Estimates, from a fitted model

# ML-estimated band gap [eV]
KTb₉Cd₄Se₁₈: 1.92
In₀.₈Al₀.₂Br: 2.14
Fe₀.₆₉Hg₃S₆Bi₁.₃₁: 1.26
AgAuP₂Se₆: 1.52
Sr₃Te₂Au₃S₄Cl₁₅: 2.41
MgLa₂LiO₆: 4.37
CuLu₂Na₂Se₂O₉: 2.91
Gd3Mn2Mo2N7: 0.82
La₁.₉Ce₀.₁VCoO₆: 0.36
In0.95La0.05N: 1.16
Fe(BrO3)3 (space group P63): 2.42
Al₂Li₂SeS₃: 4.42
Li2Nb6MoPb3O22: 3.20
Sr2As2(SO5)3: 5.50
Li₀.₈₇Cu₁.₁₃ZnSnS₄: 1.77
Nd₀.₃In₀.₇GaHg₅Te₈: 0.72
TlTe₀.₃₈Se₀.₆₂: 0.60
CuH4Ba3SClN3: 2.43
Ag8SiO6: 1.72
TlYb3Te3: 1.18
monoclinic DySrI₄ (space group C2/c, no. 15): 1.95
Y₄Te₃S₄: 1.55
Cu₃NbS₃.₃₁Se₀.₆₉: 2.43
FeKCs₂Cl₆: 2.22